Surrogate-model predictions

- bulk hexagonal BN, Cl_N substitutional defect paired with As on the B sublattice at nearest-neighbour distance: estimated HSE06 (remark: shallow levels aren't counted) transition level above valence band (+1/0) 2.95 eV
- ZrSiO4, In on interstitial sites carrying total charge +1, zircon-type: ML-estimated r2SCAN energy barrier for diffusion (excluding formation) 0.16 eV
- wurtzite ZnO, Ti replacing a Zn atom next to a Li atom at an interstitial site: ML-estimated HSE06 (remark: shallow levels aren't counted) transition level above valence band (+3/+2) 1.86 eV
- 4H-SiC (space group P63mc), Ge_C-F_i pair: estimated HSE06 (remark: shallow levels aren't counted) distance of the +2/+1 level below the conduction band 2.81 eV
- orthorhombic Si2N2O, Ta on Si's site next to a vacancy of N: surrogate HSE06 fixed-charge binding energy for Ta_Si(+1) + v_N(+1) → Ta_Si–v_N(+2) 0.11 eV
- α-Al2O3, Cl on O's site next to Na on Al's site: ML-estimated HSE06 (remark: shallow levels aren't counted) ε(+2/+1) above the valence band maximum 0.34 eV
- rutile GeO2, B occupying one Ge site directly beside one Ga atom in place of a host Ge atom: estimated HSE06 (remark: shallow levels aren't counted) ε(-1/-2) above the valence band maximum 1.12 eV
- zinc-blende InP (space group F-43m), V_In defect directly beside Li on the In sublattice: ML-estimated HSE06 binding energy (positive if they attract) (Li_In(0) + v_In(0) → Li_In–v_In(0)) 1.28 eV
- HfO2 (space group Pca21), single Ti atom replacing Hf with an interstitial Li atom as its nearest neighbour: ML-predicted HSE06 binding energy of the complex formed via Ti_Hf(-2) + Li_i(+1) → Ti_Hf–Li_i(-1) 0.98 eV
- alpha-quartz SiO2 (space group P3221), Ge_Si-Li_i pair: ML-HSE06 complex binding energy for total charge +1 0.02 eV
- NiSi2 (space group Fm-3m), Cl migration by the vacancy mechanism, fluorite-type, on Si's site, paired with a vacancy of Si: estimated r2SCAN migration barrier 1.6 eV
- cubic BAs, La-on-B substitution immediately neighbouring substitutional La on the B site: ML-predicted HSE06 (remark: shallow levels aren't counted) E(+1/0) − E_VBM 0.12 eV
- wurtzite AlN (space group P63mc), substitutional Al on the N sublattice next to Y substituting for Al: ML-HSE06 binding energy (positive if they attract) (Al_N(-1) + Y_Al(0) → Al_N–Y_Al(-1)) 0.45 eV
- InGaZnO4 (space group P2/m), complex of Re on the Ga site and a vacant O site, an ordered alloy: ML-HSE06 (remark: shallow levels aren't counted) +2/+1 charge-state transition energy above the VBM 2.36 eV
- cubic Y2O3 (space group Ia-3), Al on Y's site next to Sn on Y's site: surrogate HSE06 equilibrium binding energy at mid-gap 0.36 eV
- In0.5Ga0.5As, with In and Ga in alternate (001) planes (the real alloy is mostly random), Li occupying one Ga site with the V_As defect as its nearest neighbour: ML-HSE06 neutral complex dissociation energy 1.63 eV
- bulk 2H-WSe2, K on W's site next to interstitial Cu: ML-estimated HSE06 binding energy (positive if they attract) (K_W(-1) + Cu_i(+1) → K_W–Cu_i(0)) 0.84 eV
- rutile SnO2 (space group P42/mnm), B on Sn's site next to Ga on Sn's site: ML-predicted HSE06 stabilization energy of the pair in B_Sn(0) + Ga_Sn(-1) → B_Sn–Ga_Sn(-1) 0.41 eV
- hafnon, HfSiO4, Ge on Hf's site next to In on Hf's site: ML-estimated HSE06 (remark: shallow levels aren't counted) ε(+1/0) above the valence band maximum 0.17 eV
- hexagonal La2O3 (space group P-3m1), Ti at a site normally held by La directly beside Sr occupying one La site: estimated HSE06 (remark: shallow levels aren't counted) location of ε(-1/-2) above the valence band edge 4.55 eV
- silicon, complex of an extra, interstitial Cl atom and interstitial O: ML-estimated HSE06 complex binding energy for total charge +1 0.72 eV
- rhombohedral LaAlO3 (space group R-3c), In on the La site paired with Na in place of one La atom: surrogate HSE06 binding energy (positive if they attract) (Fermi level at mid-gap) 0.06 eV
- zinc-blende CdTe, diffusing Zr interstitials with charge +2: estimated r2SCAN migration barrier 1.14 eV
- bixbyite In2O3 (space group Ia-3), nearest-neighbour configuration of an extra Mn atom between lattice sites and one N atom in place of a host O atom: surrogate HSE06 binding energy, neutral complex from neutral partners 1.61 eV